* Hf26.1Sr7.3Ca5.7B1.6O42.7N16.6 glass: ML-r²SCAN+rVV10 (remark: a learned potential made the glass) formation energy -2.98 eV/atom
* amorphous Zn49W28Si23 oxide: ML-r²SCAN+rVV10 (remark: a learned potential made the glass) formation energy -2.19 eV/atom
* bismuth-indium-tellurium glass (70 at.% Bi, 9 at.% In and 21 at.% Te): ML-r²SCAN+rVV10 (remark: a learned potential made the glass) formation energy -0.03 eV/atom
* amorphous Si36Ge13Sb9Se42: ML-r²SCAN+rVV10 (remark: a learned potential made the glass) formation energy -0.13 eV/atom
* tungsten-tellurium glass (35 at.% W and 65 at.% Te): ML-r²SCAN+rVV10 (remark: a learned potential made the glass) formation energy -0.02 eV/atom
* arsenic-phosphorus-sulfur glass (21 at.% As, 38 at.% P and 41 at.% S): ML-r²SCAN+rVV10 (remark: a learned potential made the glass) formation energy -0.03 eV/atom
* non-crystalline tungsten-tantalum-titanium-silicon (62 at.% W, 17 at.% Ta, 12 at.% Ti and 9 at.% Si): ML-r²SCAN (remark: a learned potential made the glass) formation energy 0.19 eV/atom
* non-crystalline iron-boron-phosphorus (79 at.% Fe, 5 at.% B and 16 at.% P): ML-r²SCAN (remark: a learned potential made the glass) formation energy -0.07 eV/atom
* SiC1.421N0.211 glass (1.691 g/cm3): ML-r²SCAN+rVV10 (remark: a learned potential made the glass) formation energy 0.40 eV/atom
* amorphous Co64Zn36 oxide: ML-r²SCAN+rVV10 (remark: a learned potential made the glass) formation energy -1.58 eV/atom
* amorphous La63Mg16Hf14Zr7 oxide: ML-r²SCAN+rVV10 (remark: a learned potential made the glass) formation energy -3.60 eV/atom
* In24.8Al9.5Zn7O58.6 glass: ML-r²SCAN+rVV10 (remark: a learned potential made the glass) formation energy -2.08 eV/atom
* amorphous Ti50Si31Co19 oxide: ML-r²SCAN+rVV10 (remark: a learned potential made the glass) formation energy -2.95 eV/atom
* amorphous Al45Hf43Ca12 oxide: ML-r²SCAN+rVV10 (remark: a learned potential made the glass) formation energy -3.49 eV/atom
* gallium-arsenic-sulfur glass (5 at.% Ga, 9 at.% As and 86 at.% S): ML-r²SCAN+rVV10 (remark: a learned potential made the glass) formation energy -0.02 eV/atom
* Si35.9Mg3.1O32.9N28 glass: ML-r²SCAN+rVV10 (remark: a learned potential made the glass) formation energy -1.99 eV/atom
* non-crystalline iron-titanium-boron (62 at.% Fe, 5 at.% Ti and 33 at.% B): ML-r²SCAN (remark: a learned potential made the glass) formation energy -0.06 eV/atom
* amorphous W76H15Si9: ML-r²SCAN (remark: a learned potential made the glass) formation energy 0.26 eV/atom
* non-crystalline cobalt-iron-niobium-silicon (40 at.% Co, 28 at.% Fe, 20 at.% Nb and 12 at.% Si): ML-r²SCAN (remark: a learned potential made the glass) formation energy -0.05 eV/atom
* Al21.3Hf10.6Mg7.5O60.6 glass: ML-r²SCAN+rVV10 (remark: a learned potential made the glass) formation energy -3.34 eV/atom
* indium-germanium-silicon-selenium glass (12 at.% In, 18 at.% Ge, 21 at.% Si and 49 at.% Se): ML-r²SCAN+rVV10 (remark: a learned potential made the glass) formation energy -0.24 eV/atom
* Hf15.9Mg12.4Al7.4Ti3.1O61.3 glass: ML-r²SCAN+rVV10 (remark: a learned potential made the glass) formation energy -3.40 eV/atom
* amorphous Si79K12Al9 oxynitride with 63% N: ML-r²SCAN+rVV10 (remark: a learned potential made the glass) formation energy -1.70 eV/atom
* germanium-arsenic-tellurium glass (27 at.% Ge, 22 at.% As and 51 at.% Te): ML-r²SCAN+rVV10 (remark: a learned potential made the glass) formation energy 0.08 eV/atom